Machine-learning estimates (not simulated directly)

amorphous Sr48Si35Al17 oxide
functional: ML-HSE
remark: a learned potential made the glass
predicted band gap Eg including band-tail states: 5.17 eV

WC/Si(110) Schottky contact, with B segregation
functional: ML-r²SCAN
interfacial energy γ: 2.04 J/m²

ZnGa4As4S in R3m, neutral Vac_Ga, μ_Ga at the Ga-rich limit
functional: ML-r²SCAN
ΔEf: 3.46 eV

Zn3(AsO4)2 in P-1
functional: ML-r²SCAN
remark: without LO-TO splitting
highest optical phonon frequency at Γ: 893 cm^-1

P21/c As2Se3(010) on top of R-3m AgScO2(01-12)
functional: ML-r2SCAN+rVV10 with HSE06 band edges
valence-band offset (As2Se3 minus AgScO2): 0.40 eV

Rb4NaCa8TeBr19 in P1
functional: ML-HSEsol
remark: without LO-TO splitting
highest optical phonon frequency at Γ: 240 cm^-1

R-3m CuAlO2(01-12) on P63/mmc MoS2(0001)
functional: ML-r2SCAN+rVV10 with HSE06 band edges
valence-band offset (CuAlO2 minus MoS2): -0.20 eV

amorphous Ge86Sr14 oxynitride with 57% N
functional: ML-r2SCAN with HSE06's shift
remark: a learned potential made the glass; this method failed a lab check
predicted optical band gap (Tauc): 3.30 eV

Ca2SiSe4 in P21/m, (10-1) surface plane
functional: ML-r2SCAN+rVV10
E_surf: 0.40 J/m²

Cs2ZnPd2O6 in C2/m
functional: ML-r²SCAN
enthalpy of formation: -1.06 eV/atom

La2NbO4 in P2/m, (10-1) surface
functional: ML-r²SCAN
E_vac − EF: 2.16 eV

Ca6SiGe2S12 in C2
functional: ML-r2SCAN+rVV10
K0: 47.6 GPa

amorphous SiO2/HfO2 with an oxide layer of 50% Mo and 50% Ga
functional: ML-r²SCAN
remark: a learned potential made the glass; this method failed a lab check; the HfO2 is largely crystalline
change in threshold voltage: -0.017 V

CaZn2Ti2O7 in Imm2, at a temperature of 300 K
functional: ML-r²SCAN
κL (isotopically pure): 5.8 W/(m K)

In2Ga4Sn in Cmmm
functional: ML-r²SCAN
enthalpy of formation: 0.14 eV/atom

amorphous Al48Sr45Hf7 oxide
functional: ML-r2SCAN+rVV10
remark: a learned potential made the glass
modulus of elasticity in tension: 81 GPa

Rb4Th2(P2Se6)3 in P-1, Br on Se's site, in the growth that favours it most
functional: ML-r2SCAN+rVV10 with HSE06 band edges
remark: further charges may be stable
formation energy for EF in the middle of the band gap: 1.12 eV

film of Pm-3m TmIn3(100) on P4/mbm Hf3Si2(100), lattice match 2
functional: ML-r2SCAN+rVV10
remark: this method failed a lab check
work of interfacial separation: 2.67 J/m²

amorphous As45S45Se10
functional: an ML model of a learned potential
density: 3.32 g/cm3

Ca2CrN3 in P-1
functional: ML-GW (G0W0@r2SCAN)
predicted bandgap: 1.72 eV

Zn3Sb2O8 in Cmce, at a temperature of 300 K
functional: ML-r²SCAN
κL (isotopically pure): 3.9 W/(m K)

FeGa2(PO4)3 in C2
functional: ML-r2SCAN+U
modulus of rigidity: 23.3 GPa

amorphous TeCaYON (21.9 at.% Te, 12 at.% Ca, 7.5 at.% Y, 41.6 at.% O and 17 at.% N)
functional: ML-r2SCAN+rVV10
remark: a learned potential made the glass
density: 4.86 g/cm3

amorphous Ta47La26W17Fe10 oxide
functional: ML-r2SCAN with HSE06's shift
remark: a learned potential made the glass; this method failed a lab check
predicted optical band gap (Tauc): 4.36 eV